| crystal | functional | remark | result |
|---|---|---|---|
| amorphous 24.2Al2O3·41SiO2·34.8SrO | ML-r2SCAN meta-GGA | a learned potential made the glass | estimated gap with tail states 4.25 eV |
| amorphous Si55Ta45 oxynitride with 40% N | ML-r2SCAN meta-GGA | a learned potential made the glass | estimated gap with tail states 2.37 eV |
| amorphous Si92La8 oxynitride with 17% N | ML-HSE06 hybrid DFT | a learned potential made the glass | estimated gap with tail states 4.76 eV |
| a-Si42Sb33Se25 | ML-HSE06 hybrid DFT | a learned potential made the glass | estimated gap without tail states 1.58 eV |
| amorphous 30.7La2O3·26.8Sc2O3·42.5SiO2 | ML-r2SCAN meta-GGA | a learned potential made the glass | estimated gap with tail states 4.31 eV |
| amorphous As58S13Se17Te12 | ML-r2SCAN+D3 | a learned potential made the glass | estimated gap without tail states 1.41 eV |
| amorphous Si95Ge5 oxide | ML-r2SCAN meta-GGA | a learned potential made the glass | estimated gap with tail states 5.13 eV |
| amorphous 67.5SiO2·21.2La2O3·8.6Ta2O5·2.6Al2O3 | ML-r2SCAN meta-GGA | a learned potential made the glass | estimated gap with tail states 4.30 eV |
| a-Ga7Ge17As10Te30S36 | ML-r2SCAN+D3 | a learned potential made the glass | estimated gap without tail states 1.34 eV |
| a-Ga10As23Sb15Te43Se9 | ML-HSE06 hybrid DFT | a learned potential made the glass | estimated gap without tail states 1.44 eV |
| a-Ge42Si5Te35Se18 | ML-HSE06 hybrid DFT | a learned potential made the glass | estimated gap without tail states 1.45 eV |
| a-Ga19Si14Te67 | ML-r2SCAN+D3 | a learned potential made the glass | estimated gap without tail states 1.17 eV |